Output of a DFT surrogate for possibly hypothetical materials.

ML-r2SCAN+U run on Na3CrF7 [Pmma] finished: transverse speed of sound = 2.6 km/s
ML-r2SCAN+U+rVV10 run on MgV3I8 [C2/m] finished: transverse speed of sound = 1.5 km/s
ML-r2SCAN+U run on Rb6Mn2ZrO2F10 [I4/mmm] finished: transverse speed of sound = 2.4 km/s
ML-DFT-r2SCAN run on TlAlO2 [#227] finished: transverse speed of sound = 2.4 km/s
ML-DFT-r2SCAN run on TiIrAu [#129] finished: transverse speed of sound = 2.0 km/s
ML-DFT-r2SCAN run on ScCoSn2 [#62] finished: transverse speed of sound = 2.6 km/s
ML-r2SCAN+rVV10 run on ZnBiP [#156] finished: transverse speed of sound = 1.7 km/s
ML-DFT-r2SCAN run on Si2NiPt [#123] finished: transverse speed of sound = 2.7 km/s
ML-DFT-r2SCAN run on Ca3Pd4Ge2 [#12] finished: transverse speed of sound = 1.9 km/s
ML-r2SCAN+rVV10 run on SnSiS3 [#14] finished: transverse speed of sound = 2.1 km/s
ML-DFT-r2SCAN run on HfY3Sb4 [R3] finished: transverse speed of sound = 2.5 km/s
ML-DFT-r2SCAN run on La3Ru4Ga4 [#217] finished: transverse speed of sound = 2.2 km/s
ML-DFT-r2SCAN run on Ba4Sn4O11 [#1] finished: transverse speed of sound = 3.1 km/s
ML-DFT-r2SCAN run on ErSiGeRu2 [#223] finished: transverse speed of sound = 2.7 km/s
ML-DFT-r2SCAN run on padmaite (PdBiSe) finished: transverse speed of sound = 1.8 km/s
ML-r2SCAN+rVV10 run on AsSeF3 [#7] finished: transverse speed of sound = 1.2 km/s